Surrogate-model predictions

- monoclinic HfO2 [P21/c], Sr on Hf's site next to interstitial vanadium (V, which isn't a vacancy): ML-predicted HSE (remark: shallow levels aren't counted) (−/2−) level relative to the valence band maximum 4.49 eV
- 3C-SiC [F-43m, #216], boron–gallium defect pair (B_Si–Ga_C): ML-predicted HSE (remark: shallow levels aren't counted) (2+/+) level relative to the valence band maximum 0.08 eV